| formula | space group | case | method | remark | result |
|---|---|---|---|---|---|
| ZnSc$_{12}$Hf$_{6}$N$_{3}$ | #187 | - | ML-DFT (r2SCAN) | - | free-carrier plasma frequency 1.65 eV |
| junction between LaAl$_{0.75}$Lu$_{0.25}$O$_{3}$ and CaTiO$_{3}$, (001) orientation, at the in-plane lattice constant of NaNbO$_{3}$ | - | - | an ML model of a dielectric-dependent hybrid + spin-orbit coupling | this method failed a lab check | electron barrier from LaAl$_{0.75}$Lu$_{0.25}$O$_{3}$ into CaTiO$_{3}$ -2.38 eV |
| Ag$_{2}$CoLa$_{5}$ | #55 | - | ML-DFT (r2SCAN) | - | estimated band gap 0.00 eV |
| SbO$_{5}$As | #19 | Ni replacing Sb (Ni$_{\mathrm{Sb}}$) | ML-hybrid DFT (HSE06) | further charges may be stable | (0/+1) donor level above the valence band 0.63 eV |
| Mg$_{2}$SrGeSe$_{4}$ | #144 | - | ML-DFT (r2SCAN) | - | clamped-ion permittivity ε$_{∞}$ computed with the r2SCAN functional 6.26 |
| osmium diphosphide (OsP$_{2}$) | #64 | (021) slab | an ML model of the study of adsorption in HSE06+D4 (starting from r²SCAN's structures) | - | E$_{ads}$(H) from HSE06+D4 -0.78 eV |
| NiC$_{6}$N$_{2}$H$_{4}$Br$_{2}$ | #26 | - | ML-r²SCAN+rVV10 | - | modulus of rigidity 9.5 GPa |
| (201) W$_{2}$SnFe$_{2}$Ba$_{3}$O$_{13}$ surface | #129 | - | ML-r²SCAN+rVV10 | - | IP 3.84 eV |
| InTa$_{3}$C | #63 | - | ML-r²SCAN, quasi-harmonic to first order | - | r²SCAN orientation-averaged coefficient of linear thermal expansion at 300 K 6.3 ×10⁻⁶ K⁻¹ |
| (NOF2)(AlF4) | P1 | - | ML-r²SCAN+rVV10 | - | modulus of rigidity 14.8 GPa |
| junction between YInO$_{3}$ and BaSnO$_{3}$, (001) orientation, at the in-plane lattice constant of Ba$_{0.5}$Ca$_{0.5}$Zr$_{0.25}$Hf$_{0.75}$O$_{3}$ | - | - | an ML model of a dielectric-dependent hybrid + spin-orbit coupling | this method failed a lab check | hole barrier from YInO$_{3}$ into BaSnO$_{3}$ 0.60 eV |
| Bi$_{2}$SnFr$_{2}$ | #72 | - | ML-DFT (r2SCAN) | - | isotropic average of the lattice thermal conductivity tensor at 300 K without isotopic disorder (phonon Boltzmann equation, r2SCAN meta-GGA) 0.39 W m⁻¹ K⁻¹ |
| MgPt$_{3}$Ba$_{2}$P$_{4}$ | #115 | - | ML-DFT (r2SCAN) | - | formation enthalpy -0.99 eV atom⁻¹ |
| amorphous Ti67Sr33 oxide | - | - | ML-DFT (r2SCAN) | a learned potential made the glass | ε(0) 20.6 |
| NbTa$_{3}$Na$_{4}$O$_{12}$ | #146 | - | ML-DFT (r2SCAN) | - | ion-clamped dielectric constant 4.48 |
| interface between crystalline Nb$_{3}$ZrN$_{4}$ and HfO$_{2}$, with 7 O/nm² at the interface | - | - | ML-DFT (r2SCAN) | a learned potential made the glass | work of adhesion W$_{ad}$ for rigid separation 4.29 J m⁻² |